TiCu3AgTe4 (P-43m)? ML-estimated forbidden gap is 0.71 electron volts.